Estimates, from a fitted model

Columns: ML-estimated resistivity ρ [μΩ cm]; ML-estimated linear thermal expansion coefficient [10⁻⁶/K]
Au3Ga 27, 19.0
Si3Pd0.02Pt1.98 32, 10.1
Ti0.94Nb0.06S 120, 11.5
Sn2Pd2Au 29, 14.9
Y4Al6FeGe6 63, 14.5
Rh2FeGa 24, 11.4
Ta6Sn5 160, 8.4
V2SeN 200, 10.6
YbRh2In 18, 12.3
TbFe2Si2 90, 10.9
ZrAsSe (No. 129) 250, 11.2
Ce2.4Pr0.6Ta0.934InO0.025 160, 10.7
Co3N 100, 12.5
BaFe2As0.4P1.6 (No. 139) 140, 11.7
Ce3Mg7In4 63, 17.4
Fe4Ga12Sc (No. 204) 80, 15.5
TmAl2Ge2 26, 12.2
ZrFeSi2 (No. 71) 140, 10.1
Al3Co4Pd9 20, 13.4
Li(NiTe)2 80, 20.4
Al7Cu2 11, 17.7
Mn2MgGe2 140, 17.5
Ni0.89B1.92Si0.08 31, 8.8
Ba2Y(CuAs2)4 140, 15.4
CeSc6Cr3C10 100, 9.1
HoCo2O2C 140, 9.4
PrVSb3 100, 14.0
GdCrAsO 2200, 13.6
Ta0.76Mo0.24 17, 6.8
Sr2.91Sm0.09Ag2 50, 26.1
BaCr2Sb2 110, 15.4
DyIrAl3 62, 10.8